stack with a mixed oxide of barium (75%) and zirconium (25%) between amorphous SiO₂ and amorphous HfO₂ by ML-r²SCAN (remark: a learned potential made the glass; this method failed a lab check; the HfO2 is largely crystalline) => threshold voltage shift ΔVth -1.134 V
Ca₂CrAgC [P4/mmm] by ML-r²SCAN => ħω_p 3.27 eV
K₇O₂BrF₂ [Imm2] by ML-r2SCAN+rVV10 => mh* 2.75 m_e
Ba₀.₅Sr₀.₅Hf₀.₂₅Sn₀.₇₅O₃/NaNbO₃ (substrate: BaTiO₃(001)) by an ML model of a dielectric-dependent hybrid + spin-orbit coupling (remark: this method failed a lab check) => barrier height for electrons going from Ba₀.₅Sr₀.₅Hf₀.₂₅Sn₀.₇₅O₃ to NaNbO₃ -1.45 eV